Neural-network predictions for real and hypothetical materials (not calculations)

According to ML-r2SCAN+rVV10, R-3m CuInO2(01-12) on P213 FeSi(110) (remark: this method failed a lab check) has a work of separation of 1.98 J m⁻².